Within an ML model of the study of adsorption in HSE06 (starting from r2SCAN's structures), monoclinic PtSO<sub>4</sub>(15-1) (space group C2/c) is found to have a ΔE_H* (HSE06) of -0.85 eV. orthorhombic TiNb<sub>2</sub>Sm(011) (space group Immm) was studied in ML-RPBE, where its energy of adsorption of CO (GGA-RPBE) equals -2.74 eV. Within ML-DFT-r2SCAN, the (111) surface of Y2PtSi3 (space group Fmmm) is found to have an energy of hydrogen adsorption with the regularized-restored SCAN (r²SCAN) functional of -0.42 eV. tetragonal Ti<sub>2</sub>VCo(113) (space group P4/mmm) was studied in ML-RPBE, where its H adsorption energy (RPBE) equals -0.89 eV. Within ML-RPBE, tetragonal Ti<sub>2</sub>NbGe<sub>2</sub>(211) (space group P4/mbm) is found to have an O adsorption energy (RPBE) of -2.63 eV. monoclinic PrPdCu(001) (space group C2/m) was studied in ML-DFT-r2SCAN, where its energy of adsorption of CO (r²SCAN meta-GGA) equals -1.22 eV. Within ML-RPBE, the (100) surface of TlBrO4 (space group Pnma) is found to have a H adsorption energy (RPBE) of 0.29 eV. The (10-2) surface of KAgCdSe2 (space group P21) was studied in an ML model of the study of adsorption in HSE06 (starting from r2SCAN's structures), where its ΔE_H* (HSE06) equals 1.21 eV. Within an ML model of the study of adsorption in HSE06+D4 (starting from r2SCAN's structures), tetragonal Hg<sub>2</sub>GeS<sub>4</sub>(101) (space group I-42m) is found to have an energy change on hydrogen adsorption using the HSE06 hybrid functional with Grimme's D4 dispersion of 0.68 eV. tetragonal YSi<sub>2</sub>(116) (space group I4/mmm) was studied in ML-RPBE, where its energy of adsorption of OOH (GGA-RPBE) equals 2.40 eV. orthorhombic Li<sub>2</sub>SiO<sub>3</sub>(221) (space group Cmc2<sub>1</sub>) was studied in ML-BEEF-vdW, on RPBE's structures, where its H adsorption energy (BEEF-vdW) equals 1.27 eV. The (001) surface of Nb4Fe5N3 (space group Imma) was studied in ML-DFT-r2SCAN, where its energy of fluorine adsorption with the regularized-restored SCAN (r²SCAN) functional equals -1.84 eV.